ordered Hf$_{0.5}$Zr$_{0.5}$C (R$\bar{3}$m) / ML-r²SCAN, quasi-harmonic to first order / r2SCAN-calculated average linear thermal expansivity at room temperature 6 ×10⁻⁶ K⁻¹
SbAs$_2$Ru$_3$Se$_3$ (Pc) / ML-r²SCAN+rVV10, quasi-harmonic to first order / r2SCAN-calculated average linear thermal expansivity at room temperature 7 ×10⁻⁶ K⁻¹
Ir$_2$Ti$_5$N$_3$ (P4$_1$) / ML-r²SCAN / mean linear CTE at room temperature 7 ×10⁻⁶ K⁻¹
AmCs$_5$O$_6$ (C2/m) / ML-r²SCAN, quasi-harmonic to first order / r2SCAN-calculated average linear thermal expansivity at room temperature 24 ×10⁻⁶ K⁻¹
Pu$_3$YNa$_4$S$_8$ (R$\bar{3}$m) / ML-r²SCAN+rVV10 / mean linear CTE at room temperature 16 ×10⁻⁶ K⁻¹
Au3US4 (I-42m) / ML-r²SCAN / mean linear CTE at room temperature 7 ×10⁻⁶ K⁻¹
DyMnN2 (Pnma) / ML-r²SCAN, quasi-harmonic to first order / r2SCAN-calculated average linear thermal expansivity at room temperature 9 ×10⁻⁶ K⁻¹
KNa$_4$Ca$_4$As$_4$O$_{16}$F (P1) / ML-r²SCAN, quasi-harmonic to first order / r2SCAN-calculated average linear thermal expansivity at room temperature 18 ×10⁻⁶ K⁻¹
GaYN$_2$ (C2) / ML-r²SCAN / mean linear CTE at room temperature 5 ×10⁻⁶ K⁻¹
Mg6Sn7O20 (P-1) / ML-r²SCAN, quasi-harmonic to first order / r2SCAN-calculated average linear thermal expansivity at room temperature 7 ×10⁻⁶ K⁻¹
TlBO$_3$ (R$\bar{3}$c) / ML-r²SCAN, quasi-harmonic to first order / r2SCAN-calculated average linear thermal expansivity at room temperature 6 ×10⁻⁶ K⁻¹
BeSO4 (I-4) / ML-r²SCAN+rVV10, quasi-harmonic to first order / r2SCAN-calculated average linear thermal expansivity at room temperature 12 ×10⁻⁶ K⁻¹